Estimates from a network trained on simulations for possibly hypothetical materials (not first-principles results).

With ML-PBE0, we obtain for orthorhombic H2 O3 Zr1 in Fddd a predicted E_gap of 6.56 eV. Calculations on monoclinic Cs2PbZnO4 (cesium lead zinc oxide) in Pc with ML-DFT-HSE06 yield a predicted E_gap of 2.57 eV. Calculations on tetragonal Ba1 H2 O7 Zr3 in P4/nmm with ML-DFT-HSE06 yield a predicted E_gap of 2.77 eV. With ML-DFT-HSE06, we obtain for monoclinic KH7C3O3 in C2/m a predicted E_gap of 6.13 eV. With ML-HSE06+D3, we obtain for orthorhombic AgHg2GaS4 (silver mercury gallium sulfide) in Pmn2_1 a predicted E_gap of 1.40 eV. With ML-DFT-HSE06, we obtain for trigonal InGaVF6 (indium gallium vanadium fluoride) in P312 a predicted E_gap of 3.08 eV. With ML-DFT-HSE06, we obtain for trigonal Al7Se8 (aluminum selenide) in P3_121 a predicted E_gap of 1.91 eV. With ML-DFT-HSE06, we obtain for monoclinic Hf4 S3 Te9 Tl8 in C2 a predicted E_gap of 1.35 eV. Calculations on rhombohedral Na3La3US8 (sodium lanthanum uranium sulfide) in R-3m with ML-DFT-HSE06 yield a predicted E_gap of 2.48 eV. With ML-DFT-HSE06, we obtain for monoclinic C10H14O4Pd in P2_1/c a predicted E_gap of 3.86 eV. With ML-DFT-HSE06, we obtain for monoclinic Cs2 Po1 Se2 Sn1 in C2/m a predicted E_gap of 1.87 eV. Calculations on cubic NaAg3HfS4 (sodium silver hafnium sulfide) in P-43m with ML-DFT-HSE06 yield a predicted E_gap of 2.53 eV. With ML-GW (G0W0@r2SCAN), we obtain for hexagonal As3 Nd1 O9 in P-6m2 (remark: 4f levels left out) a predicted E_gap of 5.96 eV. Calculations on CsScSiS4 in P21/m with ML-GW (G0W0@r2SCAN) yield a predicted E_gap of 4.02 eV. With ML-DFT-HSE06, we obtain for PtGa15Sn8O32 in P1 a predicted E_gap of 1.86 eV. Calculations on monoclinic F1 Ge2 H12 N6 O3 P1 in Cm with ML-DFT-HSE06 yield a predicted E_gap of 5.69 eV. With ML-PBE0, we obtain for triclinic LiSrHf7O16 (lithium strontium hafnium oxide) in P1 a predicted E_gap of 2.60 eV. With ML-DFT-HSE06, we obtain for monoclinic Ga2Se5 (gallium selenide) in C2 a predicted E_gap of 2.07 eV. With ML-DFT-HSE06, we obtain for monoclinic Be1 H15 K1 Si9 in Pm a predicted E_gap of 3.37 eV. Calculations on orthorhombic Cu1 Ge1 Mn1 Se4 in Imma with ML-DFT-HSE06 yield a predicted E_gap of 0.00 eV. With ML-DFT-HSE06, we obtain for Ho2Te4O11 in C2/c (remark: 4f levels left out) a predicted E_gap of 4.62 eV. Calculations on hexagonal HgZn6S7 (mercury zinc sulfide) in P6_3 with ML-DFT-HSE06 yield a predicted E_gap of 2.70 eV. With ML-DFT-HSE06, we obtain for YBiMgGeO6 in Pc a predicted E_gap of 4.46 eV. With ML-DFT-HSE06, we obtain for tetragonal Sr8Ti5Re3O24 (strontium titanium rhenium oxide) in P4_2nm a predicted E_gap of 1.03 eV.